Formula & Space group & System & Theory & Remark & Result \\
\hline
KNa2Al3Cd6Se12 & Pm & - & ML-DFT (r2SCAN) & - & E_form -0.97 eV atom⁻¹ \\
Au3H9O3BrS & P212121 & - & ML-GW (G0W0@r²SCAN) & - & estimated VBM–CBM gap 2.88 eV \\
Sc5ZnRu3 & P6_3/mcm & - & ML-DFT (r2SCAN) & - & Drude plasma frequency 2.76 eV \\
Cs2MnWN4 & Pmma & (211) face & ML-DFT (r2SCAN) & - & work function Φ 2.46 eV \\
amorphous Mo63Nb25Al12 oxide & - & - & ML-r²SCAN with HSE06's shift & a learned potential made the glass; this method failed a lab check & estimated E_Tauc 4.01 eV \\
a-Te21Zn10.3Ge5.5O63.2 & - & - & ML-r²SCAN+rVV10 & a learned potential made the glass & tensile modulus 50.8 GPa \\
HfTe5 & Cmcm & - & ML-DFT (r2SCAN) & - & estimated VBM–CBM gap 0.00 eV \\
a-GaGeSb (atomic ratio Ga:Ge:Sb = 35:32:33) & - & - & ML-r²SCAN with HSE06's shift & a learned potential made the glass; this method failed a lab check & estimated E_Tauc 0.38 eV \\